Output of a DFT surrogate for real and hypothetical materials (not first-principles results).

ML-DFT-HSE06 gives Ba10Ir3O16 (space group Cm) a net magnetic moment μ of 0.03 μ_B/atom.

ML-DFT-r2SCAN gives monoclinic Al2 Se1 Te2 (space group Cc, #9) (calculated at 300 K) a heat-capacity-weighted anharmonic phonon linewidth as a percentage of frequency of 0.9.

ML-r2SCAN+rVV10 gives tetragonal Ba2 In1 Ni4 Pd3 (space group P-4m2, #115) an ε1 at 633 nm of -4.

ML-r2SCAN shifted to the HSE06 gap with spin–orbit coupling predicts that monoclinic Ag1 Bi2 Ge1 K1 S6 (space group P2_1, #4) has an α_dir(589 nm) of 3 per μm.

ML-DFT-r2SCAN gives hexagonal In3 Nb3 Rh2 (space group P-62m, #189) a λ × ρ0 of 19 ×10⁻¹⁶ Ω m².

ML-DFT-r2SCAN gives orthorhombic strontium hydroxychloride (space group Pnma, #62) a density-of-states mass md* for holes of 6 mₑ.

ML-DFT-r2SCAN gives Ba4As8IrRh7 (space group I4/mmm) a smallest intraband plasma frequency of 1.9 eV.

ML-DFT-r2SCAN gives tetragonal Cu2 Pu1 Si2 (space group I4/mmm, #139) a lowest plasmon frequency of 16 eV.